Approximate values: calculated results with some random noise added.

Approximate r2SCAN (VASP, on a learned potential's structure, cutoff ev: 450, mesh ang: 32, semicore: True) predicts the segregation energy per defect for a Σ7(123) grain boundary in Mo, second form, with C for its tight atom to be about -2.56 eV.
[approximate r2SCAN (Ansatz, mesh ang: 32)] The segregation energy per defect for a Σ5 twist (100) grain boundary in Co with F in hole 3 and C for its roomy atom and B for its tight atom is about -0.88 eV.
Evaluating the segregation energy per defect for a (10-14) grain boundary in Ru with C in hole 1 with approximate r2SCAN (VASP, on a learned potential's structure, cutoff ev: 450, mesh ang: 32, semicore: True) gives -1.9 eV.
The short answer is that the approximate r2SCAN segregation energy per defect for the Ir Σ11(113) grain boundary with N at interstitial site 3 is -1.43 eV.
With exchange and correlation described by approximate LDA (VASP, mesh ang: 32), the segregation energy per defect for the Σ19(331) Co GB with N_i (site 1, supercell ×2) is -0.29 eV.
The approximate r2SCAN prediction for the segregation energy per defect of a (10-12) ruthenium grain boundary doped with O interstitially in void 1 and substitutionally on the loosely packed Ru site is about -1.31 eV.
Going by approximate r2SCAN (Ansatz, on a learned potential's structure, mesh ang: 32, spin orbit: True), the segregation energy per defect for a Σ27(552) grain boundary in W, second form, with F for its roomy atom and H for its tight atom should be about -0.72 eV.
With the approximate r2SCAN functional, the segregation energy per defect for the Cu Σ11(113) grain boundary with O at interstitial site 1 works out to about -0.59 eV.
The approximate r2SCAN (VASP, on a learned potential's structure, cutoff ev: 450, mesh ang: 32) result for the segregation energy per defect of the Cu Σ11(332) grain boundary with O at interstitial site 1 is -1.23 eV.
[approximate r2SCAN (Ansatz, relaxing)] The segregation energy per defect for the ruthenium (20-21) grain boundary co-doped with oxygen (interstitial site 1 and the loose substitutional site) and carbon (interstitial site 3) is -1.35 eV.
For the O-segregated Σ5(310) boundary in W (interstitial position 1), we find the approximate r2SCAN (Ansatz, relaxing) segregation energy per defect to be -3.38 eV.
The segregation energy per defect obtained with approximate r2SCAN (VASP, on a learned potential's structure, cutoff ev: 450, mesh ang: 32) for a Σ5(210) grain boundary in Cu with O in hole 2, in a 2-fold cell is -1.06 eV.
At the approximate r2SCAN (Ansatz, on a learned potential's structure, mesh ang: 24, spin orbit: True) level, the segregation energy per defect for W Σ3(112) GB (3× cell, F_i at site 1, Si_i at site 3, S_W at the compressed site) is about -0.34 eV.
If you need the segregation energy per defect for the Mo Σ5(210) grain boundary with substitutional O at the tight site, approximate r2SCAN (VASP, on a learned potential's structure, coarse mesh) gives -3.51 eV.
